Surrogate-model predictions

zinc-blende ZnTe, Al on Zn's site next to La on Zn's site
functional: ML-predicted HSE06
binding energy in the neutral charge state: -0.13 eV